Estimated by a model fitted to DFT

We ran ML-HSE06 on an extra, interstitial O atom beside a Cd_Ga substitution in β-Ga2O3 and found that its neutral-state association energy is 1.25 eV.

When a nearest-neighbor pair of sulfur substituting for silicon and a boron atom occupying a silicon site in silicon is calculated with surrogate HSE06, the pair binding energy for a Fermi level at the valence band's top is 0.8 eV.

We ran estimated HSE06 on the N monovacancy immediately neighbouring the F-on-N substitution in wurtzite GaN and found that its fixed-charge binding energy (q = 0) is 0.84 eV.

When the nearest-neighbour configuration of substitutional Hf on the Al site and substitutional B on the Al site in alpha-Al2O3 (space group R-3c) is calculated with ML-predicted HSE06, the equilibrium binding energy at mid-gap is 0.51 eV.

When interstitial H immediately neighbouring P occupying one Si site in α-quartz SiO2 is calculated with surrogate HSE06, the neutral-state association energy is 4.17 eV.

We ran ML-HSE06 on a single Sn atom replacing B as a nearest neighbour of Si substituting for B in BN (space group F-43m) and found that its fixed-charge binding energy for Si_B(-1) + Sn_B(-1) → Si_B–Sn_B(-2) is 1.32 eV.

We ran ML-HSE06 on the nearest-neighbour configuration of the La-on-Cd substitution and substitutional As on the Cd site in zinc-blende CdTe and found that its binding energy in the neutral charge state is 0.96 eV.

When one Sr atom in place of a host Al atom as a nearest neighbour of Be on the La sublattice in rhombohedral LaAlO3 is calculated with surrogate HSE06, the binding energy (positive if they attract) (Fermi level at mid-gap) is 0.81 eV.

We ran ML-predicted HSE06 on interstitial N beside an extra, interstitial Be atom in zinc-blende ZnTe and found that its complex binding energy with E_F at mid-gap is 1.52 eV.

We ran ML-predicted HSE06 on a complex of an In_C substitution and a V_C vacancy in 3C-SiC and found that its binding energy at E_F = mid-gap is 2.49 eV.

When the P_Hf-Y_Hf complex in monoclinic HfO2 (space group P21/c) is calculated with ML-estimated HSE06, the charge-neutral pair binding energy is 4.37 eV.

We ran ML-HSE06 on Y at an In site next to Zr substituting for In in CuAu-I ordered InGaAs2 (space group P-4m2) (an ordered alloy) and found that its binding energy of the +1 complex is 0 eV.

When the Mn_Al-Sc_Al complex in wurtzite AlN (space group P63mc) is calculated with ML-predicted HSE06, the binding energy (Fermi level at mid-gap) is 0.07 eV.

We ran ML-estimated HSE06 on the Ta_Sn substitutional defect and the Be_Sn substitutional defect side by side in α-SnO (space group P4/nmm) and found that its binding energy (positive if they attract) (Fermi level at the valence band's top) is 0.16 eV.

When the F_Ge-P_Ge complex in diamond-cubic Ge is calculated with ML-HSE06, the energy gain upon F_Ge(+1) + P_Ge(+1) → F_Ge–P_Ge(+2) is 0.77 eV.

When the Mo_Si substitutional defect as a nearest neighbour of substitutional Al on the Si site in HfSiO4 (space group I41/amd) is calculated with ML-HSE06, the equilibrium binding energy at the valence band's top is -0.11 eV.

When Li on the Zn sublattice adjacent to substitutional As on the O site in B4 ZnO is calculated with ML-predicted HSE06, the binding energy (positive if they attract) (As_O(+3) + Li_Zn(-1) → As_O–Li_Zn(+2)) is 2.78 eV.

When one Al atom in place of a host Ge atom adjacent to substitutional Be on the Ge site in α-quartz GeO2 (space group P3121) is calculated with ML-estimated HSE06, the binding energy of the pair in charge state +1 is 1.45 eV.

We ran estimated HSE06 on the Ru_C-C_i complex in diamond and found that its E_B (neutral) is 5.35 eV.

When a vacant Ga site as a nearest neighbour of the In-on-Ga substitution in zinc-blende GaP is calculated with ML-predicted HSE06, the complex binding energy for total charge 0 is 0.15 eV.

We ran ML-estimated HSE06 on Lu on In's site next to Mg on In's site in zinc-blende InP and found that its binding energy with the Fermi level at the conduction band's bottom is 0 eV.

When substitutional chlorine on the oxygen sublattice next to gallium at an indium site in bixbyite In2O3 (space group Ia-3) is calculated with estimated HSE06, the binding energy evaluated at the conduction band's bottom is 0.41 eV.

We ran ML-HSE06 on N at an interstitial site as a nearest neighbour of Li on the La sublattice in hexagonal La2O3 (space group P-3m1) and found that its reaction energy gain for Li_La(-2) + N_i(0) → Li_La–N_i(-2) is 0.55 eV.

When beryllium in place of one germanium atom next to interstitial manganese in zinc-blende SiGe (space group F-43m) (an ordered alloy) is calculated with ML-HSE06, the binding energy for all-neutral constituents is 2.76 eV.